Approximate values from a learned model (not first-principles results)

Calculations on Be<sub>3</sub>TeS<sub>2</sub> [Cc, no. 9] with ML-r2SCAN yield a lattice contribution to the thermal conductivity at 300 K (directional average, single isotope per element, r2SCAN + BTE) of 39 W/(m·K).
Calculations on CaAuBi intermetallic [P6<sub>3</sub>mc, no. 186] with ML-r2SCAN yield a heat of formation of -0.76 eV per atom.
Calculations on the strontium aluminum tin oxide SrAl<sub>2</sub>SnO<sub>6</sub> [Pmc2<sub>1</sub>, no. 26] (temperature: 300) with ML-r2SCAN yield a lattice contribution to the thermal conductivity at 300 K (directional average, single isotope per element, r2SCAN + BTE) of 6.2 W/(m·K).
Calculations on the (11-20) BAs surface [P6<sub>3</sub>mc, no. 186] with ML-r2SCAN+rVV10 yield a specific surface energy of 1.54 J/m^2.